Surrogate-model predictions

* 3C-SiC [F-43m], interstitial Cr atom in the first coordination shell of an interstitial Mn atom: ML-estimated HSE06 association energy for Cr_i(+1) + Mn_i(0) → Cr_i–Mn_i(+1) 1.31 eV
* polar orthorhombic HfO2 [Pca21], Be substituting for Hf in the first coordination shell of a single C atom replacing Hf: surrogate HSE06 (remark: shallow levels aren't counted) thermodynamic +1/0 level above the valence band 1.05 eV